Rough figures, taken from calculations and perturbed at random

Crystal & Symmetry & System & Functional & Result \\
\hline
monoclinic HfO2 & P21/c & Sn on Hf's site next to interstitial N & approximate HSE06 & transition level above valence band (0/-1) 2.45 eV \\
3C-SiC & F-43m & P substituting for Si paired with the B-on-C substitution at nearest-neighbour distance & approximate HSE06 & equilibrium binding energy at the conduction band's bottom 1.49 eV \\